# Output of a DFT surrogate for materials that may not exist (not calculations)

crystal & space group & case & functional & remark & result \\
\hline
orthorhombic VNiRu$_{2}$ & Pnma, orthorhombic & - & ML-r²SCAN & - & plasma frequency ω$_{p}$ 3.76 eV \\
triclinic Lu$_{3}$BSb$_{4}$O$_{16}$ & P-1, triclinic & - & ML-HSE & - & predicted band gap E$_{g}$ 4.20 eV \\
tetragonal SiCeC & P4/nmm, tetragonal & neutral carbon-site vacancy (V$_{C}$), under carbon-rich conditions & ML-r²SCAN & - & formation energy 0.85 eV \\
ScGe3N5 & Pnma & - & ML-r²SCAN & - & predicted band gap E$_{g}$ 2.60 eV \\
bilayer MnSe2 & - & - & ML-r²SCAN+rVV10 & this method failed a lab check & separation work 0.316 J/m² \\
Si$_{1-x}$Ge$_{x}$ (x = 0.1875)/Si$_{1-x}$Ge$_{x}$ (x = 0.75) heterojunction on Si$_{0.5}$Ge$_{0.5}$(001) & - & - & ML-HSE06 + spin-orbit coupling & this method failed a lab check & valence band discontinuity ΔE$_{v}$ (positive if higher in Si$_{0.8125}$Ge$_{0.1875}$) -0.44 eV \\
tetragonal Ni$_{5}$Pt$_{4}$Au & P4/mmm, tetragonal & - & ML-r²SCAN & - & plasma frequency ω$_{p}$ 6.16 eV \\
monoclinic C$_{18}$H$_{20}$N$_{6}$O$_{10}$ & C2, monoclinic & - & ML-r²SCAN+rVV10 & - & m$_{h}$* 9.4 mₑ \\